These calculated values have been blurred a little, so none is exact

approximate DFT-HSE06 gives a defect pair of an indium-on-hafnium substitution and a carbon-on-oxygen substitution in monoclinic HfO2 (remark: the host may rearrange around C_O–In_Hf(+5); the host may rearrange around C_O(+6); C_O(+6) may not be converged) an E_bind for C(O)^{6+} + In(Hf)^{1-} → (C(O)–In(Hf))^{5+} (positive = bound) of 1.95 eV.